Machine-learning estimates, not calculations

Q: What does surrogate HSE06 give for the first-neighbour pair formed by the Si vacancy and Sc substituting for C in 4H-SiC (remark: shallow levels aren't counted)?
A: The transition level above valence band (-2/-3) is 2.89 eV.

Q: What does ML-estimated HSE06 give for Se substituting for O with substitutional Ti on the Hf site as its nearest neighbour in monoclinic HfO2 (remark: shallow levels aren't counted)?
A: The ε(+4/+2) above the valence band maximum is 1.39 eV.